Machine-learning estimates, not calculations

compound; theory; remark; work of separation [J/m2]
cubic AuZn(111) on rhombohedral PtTe(0001); ML-r2SCAN+rVV10; -; 1.05
P42/mnm IrO2(110) on P63/mmc Zn(0001); ML-r2SCAN+rVV10; -; 2.11
hexagonal PtSb(10-11) on orthorhombic V3B4(110); ML-r2SCAN+rVV10; -; 3.28
Fm-3m CaS(100) on I-43m Li3NbO4(110); ML-r2SCAN+rVV10; -; 0.82
orthorhombic V3B4(001) on orthorhombic Na3AgO2(110); ML-r2SCAN+rVV10; this method failed a lab check: work of separation; 1.73
R-3m HgIn(01-12) on P-3m1 CaMg2As2(0001); ML-r2SCAN+rVV10; this method failed a lab check: work of separation; 0.83
Cm ScAl3N4(010) [wurtzite (11-20)] on R-3m SnSb2Te4(0001); ML-r2SCAN+rVV10; -; 0.48
P63/mmc Cd(10-10) on P63/mmc Tc(0001); ML-r2SCAN+rVV10; -; 2.63
cubic scandium arsenide (100) on hexagonal hafnium diboride (11-20); ML-r2SCAN+rVV10; -; 2.26
hexagonal trititanium aluminide (10-10) on rhombohedral PtCoO2(01-12); ML-r2SCAN+rVV10; -; 4.2
Pm-3m CoGa(110) on I4/mcm Mo5Si3(110); ML-r2SCAN+rVV10; -; 3.66
lanthanum(111)/thortveitite-structured yttrium disilicate (110) interface; ML-r2SCAN+rVV10; this method failed a lab check: a work of adhesion's change between two substrates; 1.23
cubic aluminum(100) on cubic bismuth silicon oxide (110); ML-r2SCAN+rVV10; this method failed a lab check: work of separation; 1.44
cubic LaNi2(110) on cubic zinc telluride (110); ML-r2SCAN+rVV10; this method failed a lab check: work of separation; 1.8
cubic ZrRh3(100) on cubic germanium(100); ML-r2SCAN+rVV10; this method failed a lab check: work of separation; 4.39
cubic FeCo(110) on tetragonal praseodymium oxybromide (001); ML-r2SCAN+rVV10; this method failed a lab check: work of separation; 0.53
tungsten(110) [Im-3m] on rhombohedral RbTmS2(0001); ML-r2SCAN+rVV10; this method failed a lab check: work of separation; 0.32
hexagonal gallium nitride (10-10) on rhombohedral gallium germanium telluride (0001); ML-r2SCAN+rVV10; -; 0.38
Fe(110) on Al-ended V2AlC(0001) (211 MAX structure); ML-r2SCAN+rVV10; this method has passed no lab check, and failed one on pairs that react; 4.09
Pm-3m TbMg(110) on P63/mmc Co(0001); ML-r2SCAN+rVV10; -; 3.2
cubic HfW2(111) on cubic argon(111); ML-r2SCAN+rVV10; this method failed a lab check: work of separation; 0.24
cubic lithium(110) on orthorhombic nickel germanide (101); ML-r2SCAN+rVV10; -; 2.15
cubic scandium dodecaboride (111) on orthorhombic yttrium orthoaluminate (110); ML-r2SCAN+rVV10; this method failed a lab check: work of separation; 1.96
hexagonal LaZn5(10-10) on rhombohedral indium monoselenide (0001); ML-r2SCAN+rVV10; this method failed a lab check: work of separation; 1.02